tetragonal LiGaV$_{4}$O$_{8}$ (I$\bar{4}$)
functional: ML-r2SCAN+U
CBM effective mass: 12.1 mₑ

trigonal ZrSn$_{2}$O$_{6}$ (P$\bar{3}$1m), magnesium at an interstitial site (Mg$_\text{i}$)
functional: an ML model of the study of a defect (r2SCAN, against HSE06's band edges, with one trapped carrier's self-interaction removed)
remark: further charges may be stable
formation energy of the defect with the Fermi level at mid-gap, under growth conditions that favour it: -0.67 eV

Hf4MgBe2Ni2Te11 (P3), at 300 K
functional: ML-r2SCAN meta-GGA
isotope-pure lattice thermal conductivity (LTC): 2.59 W/m-K

rhombohedral Sr$_{2}$O(CN$_{2}$) (R$\bar{3}$m), gallium replacing oxygen (Ga$_\text{O}$)
functional: ML-DD-RSH-CAM
remark: further charges may be stable
acceptor ionization energy (0/-1): 4.00 eV

orthorhombic Rb$_{2}$NaCoCl$_{6}$ (Immm), sodium vacancy (V$_\text{Na}$) diffusion, ion charge: 1, path: the easiest
functional: ML-r2SCAN+U+rVV10 on a learned potential's paths
migration energy ΔE$_{m}$: 1.01 eV

tetragonal LiInO$_{2}$ (I$\bar{4}$2d), (101) surface
functional: ML-r2SCAN+rVV10
ionization potential: 5.73 eV

amorphous Co81B11Zr8
functional: ML-r2SCAN meta-GGA
remark: a learned potential made the glass
ΔE$_{f}$: 0.01 eV atom⁻¹

trigonal ScMg$_{3}$ (P$\bar{3}$m1)
functional: ML-r2SCAN meta-GGA
shear modulus G: 25.9 GPa

CuZn(110)–1L-ZrNCl interface
functional: ML-r2SCAN+rVV10 with HSE06 band edges
remark: this method failed a lab check
Schottky barrier to the conduction band: 0.26 eV

rhombohedral Ba$_{2}$Ga$_{2}$NiPd$_{2}$Rh (R3m)
functional: ML-r2SCAN meta-GGA
electron-phonon resistivity at 300 K: 25.5 μΩ cm

Ga7AlAs8 (F-43m), at 300 K
functional: ML-r2SCAN+rVV10
isotope-pure lattice thermal conductivity (LTC): 37 W/m-K

Pt(111)/SiO$_{2}$(001) (α-cristobalite type) interface
functional: ML-r2SCAN+rVV10
remark: this method failed a lab check
ideal work of separation: 1.76 J/m^2

tetragonal CoPtAl$_{2}$ (P4/mmm)
functional: ML-r2SCAN meta-GGA
Drude plasma frequency: 5.89 eV

body-centered tetragonal In(101) on top of orthorhombic Y$_{3}$TaO$_{7}$(010)
functional: ML-r2SCAN+rVV10
remark: this method failed a lab check
ideal work of separation: 0.66 J/m^2

orthorhombic Sr$_{2}$MgBiSb (Cmc2$_{1}$), carbon replacing antimony (C$_\text{Sb}$)
functional: ML-HSE06 hybrid DFT
remark: further charges may be stable
acceptor ionization energy (0/-1): 0.51 eV

Al$_{0.875}$Ga$_{0.125}$Sb/In$_{0.25}$Al$_{0.75}$As$_{0.375}$Sb$_{0.625}$ heterostructure, coherently strained to (001)-oriented In$_{0.25}$Al$_{0.75}$Sb
functional: ML-HSE06 + spin-orbit coupling
remark: this method failed a lab check
valence band offset of Al$_{0.875}$Ga$_{0.125}$Sb with respect to In$_{0.25}$Al$_{0.75}$As$_{0.375}$Sb$_{0.625}$: 0.03 eV